Task: estimate the ML-r2SCAN+rVV10 result for Na7S6U (R3).
Answer: static dielectric constant ε_0 9

Q: What does ML-r²SCAN give for CuGa2O4 (copper(II) gallate) (I-4)?
A: The static dielectric constant ε_0 is 10.